| Crystal | Space group | Functional | Electron effective mass [m_e] |
|---|---|---|---|
| BiCdTaO₅ | Pna2₁, orthorhombic | ML-r2SCAN | 0.9 |
| KAlVF₆ | Imma, orthorhombic | ML-r2SCAN+U | 0.6 |
| Na₅H₅I₂Br₃Cl₅ | Pm, monoclinic | ML-r2SCAN+rVV10 | 0.5 |
| K₂ScTlSBr₄ | P-1, triclinic | ML-r2SCAN+rVV10 | 2.7 |
| YMgNO | P4/nmm, tetragonal | ML-r2SCAN | 0.4 |
| Mg₂V₅GaFe₂O₁₄ | R-3, rhombohedral | ML-r2SCAN+U | 14 |
| Ca₃AlTi₂Sn₃O₁₄F | P-1, triclinic | ML-r2SCAN | 1.4 |
| Cs₃OI | Pm-3m, cubic | ML-r2SCAN+rVV10 | 0.4 |
| RbTlCaCl₄ | I4mm, tetragonal | ML-r2SCAN+rVV10 | 0.9 |
| Cs₂RbBr₃ | P-3m1, trigonal | ML-r2SCAN+rVV10 | 0.4 |
| NH4AlZrO4 | I-4 | ML-r2SCAN, without spin-orbit coupling, over all directions | 2.1 |
| Al₃Cd₂Ga₄SbTe₈Se₆ | P2₁/c, monoclinic | ML-r2SCAN+rVV10 | 0.7 |
| LiCrCl₂O₂ | Pmmn, orthorhombic | ML-r2SCAN | 4 |
| YInTeO₆ | P-31c, trigonal | ML-r2SCAN | 0.4 |
| Rb₂NaCaCl₅ | Cmcm, orthorhombic | ML-r2SCAN+rVV10 | 0.5 |
| RbMgPO₄ | P-1, triclinic | ML-r2SCAN | 0.5 |
| CsRb4H5 | Immm | ML-r2SCAN+rVV10 | 0.6 |
| Rb₂MgNp₃O₁₂ | R-3m, rhombohedral | ML-r2SCAN | 15 |
| Ba₄SnAsP₃ | R3, rhombohedral | ML-r2SCAN+rVV10 | 0.9 |
| Cs₂MgCdAs₂ | Imma, orthorhombic | ML-r2SCAN+rVV10 | 0.19 |
| Ca3Ga2S6 | R3 | ML-r2SCAN | 0.5 |
| GeZrN₂ | Pnma, orthorhombic | ML-r2SCAN | 0.6 |
| TlCdICl₂ | P2₁/m, monoclinic | ML-r2SCAN+rVV10 | 0.7 |
| CsYSc₂Mn₃S₈ | P-1, triclinic | ML-r2SCAN+rVV10 | 1.7 |